Learned estimates of DFT results for possibly hypothetical materials (not simulated directly).

[ML-r2SCAN+rVV10 with HSE06 band edges] Si2CN4 (100) with a Ba2MgWO6 (110) overlayer, coincidence cell 2: valence-band offset (Ba2MgWO6 minus Si2CN4) = -1.01 eV
[an ML model of a learned potential] amorphous GaAsTeSe (atomic ratio Ga:As:Te:Se = 8:38:36:18): density ρ = 5.02 g/cm³
[an ML model of a learned potential] amorphous Si15.3Ti11.4La8O65.3: density ρ = 3.90 g/cm³
[ML-r2SCAN+U+rVV10] Na2NpMn3BeBr3Cl14 (P2/m, no. 10): hole effective mass = 4.9 m_e
[ML-r2SCAN+rVV10] bilayer ZrMnS (remark: this method failed a lab check): reversible work of separation per unit interface area = 0.440 J/m²
[ML-HSE06 + spin-orbit coupling] In0.125Al0.625Ga0.25N–GaN heterointerface (substrate: AlN(0001)) (remark: this method failed a lab check): valence-band offset (In0.125Al0.625Ga0.25N minus GaN) = -0.30 eV
[ML-DFT-HSE06] Be3(BO3)2 (P-1, no. 2): predicted energy gap = 8.35 eV
[ML-DFT-r2SCAN] WIr contact to Si (001), with segregated Er: interface energy E_int = -0.18 J/m²
[an ML model of the study of a defect (r2SCAN, against HSE06's band edges, with one trapped carrier's self-interaction removed)] Mg2GeO4 (Pnma), Ga on Ge's site (remark: further charges may be stable): defect formation enthalpy at mid-gap E_F under the growth conditions most favourable to the defect = 1.04 eV
[ML-DFT-r2SCAN] Cs3BaTc2O8 (P-3m1): predicted energy gap = 0.00 eV
[ML-DFT-r2SCAN] Os3Ti on HfO2, with 2 interfacial O atoms per nm² (remark: a learned potential made the glass): work per unit area to separate the interface without relaxation = 3.19 J/m²
[ML-r2SCAN with hybrid band edges] TaLaO4 deposited on Ge7Sn (remark: a learned potential made the glass; this method failed a lab check): conduction-band offset ΔE_c (TaLaO4 relative to Ge7Sn) = 2.91 eV
[ML-r2SCAN+rVV10] Zn2AuAlTe4(101) surface (I-42m, no. 121): specific surface energy = 0.43 J/m²
[ML-r2SCAN+rVV10] BeInAsTe (R3m, no. 160), temperature: 300: r2SCAN-BTE orientationally averaged lattice thermal conductivity at 300 K in the isotopically pure limit = 20.7 W/m-K
[ML-r2SCAN+rVV10 with HSE06 band edges] BaS (100) with a Ba3MgNb2O9 (0001) overlayer: valence-band offset (Ba3MgNb2O9 minus BaS) = -1.43 eV
[ML-DFT-r2SCAN] SrMg8Ag4 (I4/mmm, no. 139): shear modulus μ = 22.2 GPa